Machine-learning estimates, not calculations

Crystal  Case  Theory  Result
4H-SiC  magnesium incorporated on the silicon sublattice paired with vanadium incorporated on the carbon sublattice  ML-estimated DFT-HSE06  E_b (Mg_Si (q = -2) + vanadium_C (q = +1) → (Mg_Si-vanadium_C) (q = -1), positive if bound) 1.84 eV
sinoite (Si2N2O)  Ta_Si-Ti_Si pair  surrogate HSE06  pair binding energy at total charge -1 0.84 eV